Estimated by a model fitted to DFT

Compound & Method & Remark & Result \\
\hline
Pm-3m LiTl(110) on Fm-3m Na2Se(110) & ML-estimated r²SCAN+rVV10 & this method failed a lab check: work of separation & work per unit area to separate the interface into two free surfaces 0.8 J/m2 \\
MnPt(001)/K2SiF6(111) interface & ML-estimated r²SCAN+rVV10 & this method failed a lab check: work of separation & work per unit area to separate the interface into two free surfaces 0.28 J/m2 \\
LaCu2(10-10)/NaYS2(0001) interface & ML-estimated r²SCAN+rVV10 & this method failed a lab check: work of separation & work per unit area to separate the interface into two free surfaces 0.92 J/m2 \\
NiAl(110) on Ta-ended TaN(10−11) (tungsten carbide type) & ML-estimated r²SCAN+rVV10 & this method has passed no lab check, and failed one on pairs that react & reversible work per unit area to separate the interface into two free surfaces 3.65 J/m2 \\
PtTe(0001)/Ba2HfS4(001) interface & ML-estimated r²SCAN+rVV10 & this method failed a lab check: work of separation & work per unit area to separate the interface into two free surfaces 0.44 J/m2 \\
Cu(110)/LiGa(110) interface & ML-estimated r²SCAN+rVV10 & - & work per unit area to separate the interface into two free surfaces 2.66 J/m2 \\
LaZn5(10-10)/CaMg2Sb2(0001) interface & ML-estimated r²SCAN+rVV10 & this method failed a lab check: work of separation & work per unit area to separate the interface into two free surfaces 1.34 J/m2 \\
K(110) on ZrO2(210) (polar orthorhombic hafnia structure) & ML-estimated r²SCAN+rVV10 & this method failed a lab check: a work of adhesion's change between two substrates & reversible work per unit area to separate the interface into two free surfaces 0.77 J/m2 \\
TbHg(100)/ZrSe3(001) interface & ML-estimated r²SCAN+rVV10 & this method failed a lab check: work of separation & work per unit area to separate the interface into two free surfaces 2.57 J/m2 \\
cubic CdS(100)/NbRuSb(100) interface & ML-estimated r²SCAN+rVV10 & - & work per unit area to separate the interface into two free surfaces 1.79 J/m2 \\
Ni3Sn4(100)/LaMg(100) interface & ML-estimated r²SCAN+rVV10 & - & work per unit area to separate the interface into two free surfaces 2.82 J/m2 \\
Pb(111) on Al-ended LiAlO2(101) (γ-LiAlO2 structure) & ML-estimated r²SCAN+rVV10 & this method failed a lab check: a work of adhesion's change between two substrates & reversible work per unit area to separate the interface into two free surfaces 0.59 J/m2 \\
Ta3Al2C(100)/Th(100) interface & ML-estimated r²SCAN+rVV10 & - & work per unit area to separate the interface into two free surfaces 3.55 J/m2 \\
NiSi2(110)/Ca3PN(110) interface & ML-estimated r²SCAN+rVV10 & this method failed a lab check: work of separation & work per unit area to separate the interface into two free surfaces 1.13 J/m2 \\
Zn(0001) on La-ended La2SiO5(010) (X1 oxyorthosilicate structure) & ML-estimated r²SCAN+rVV10 & this method failed a lab check: a work of adhesion's change between two substrates & reversible work per unit area to separate the interface into two free surfaces 0.78 J/m2 \\
Gd2BiO2(001)/Ca4Al6O13(100) interface & ML-estimated r²SCAN+rVV10 & this method failed a lab check: work of separation & work per unit area to separate the interface into two free surfaces 1.91 J/m2 \\